Surrogate-model predictions

* film of TiAl (001) on K2Se (111): ML-estimated r2SCAN+rVV10 (remark: this method failed a lab check: work of separation) work of separation 0.32 J/m²
* Rh (001)/WO2 (111): ML-estimated r2SCAN+rVV10 (remark: this method has passed no lab check, and failed one on pairs that react) work of separation 2.42 J/m²
* film of MnO2 (101) on BaTe3 (100): ML-estimated r2SCAN+rVV10 work of separation 0.82 J/m²
* film of Pt2Ge3 (201) on YZn (100): ML-estimated r2SCAN+rVV10 work of separation 3.11 J/m²
* film of AcH2 (111) on SbI3 (01-12): ML-estimated r2SCAN+rVV10 (remark: this method failed a lab check: work of separation) work of separation 1.67 J/m²
* film of LiI (100) on TiO2 (100) (P4_2/mnm): ML-estimated r2SCAN+rVV10 work of separation 0.28 J/m²
* Ir (111)/Sr-terminated SrZrO3 (101): ML-estimated r2SCAN+rVV10 (remark: this method failed a lab check: a work of adhesion's change between two substrates) work of separation 1.08 J/m²
* P63/mmc SrCuAs(0001) on R-3m BaTiF6(11-20): ML-estimated r2SCAN+rVV10 work of separation 0.84 J/m²